# Neural-network predictions for materials that may not exist

a hexagonal BN (0001)/trigonal Ge2As2Te5 (0001) stack was studied in ML-r2SCAN+rVV10 (remark: this method failed a lab check), where its separation work equals 0.3 J/m2.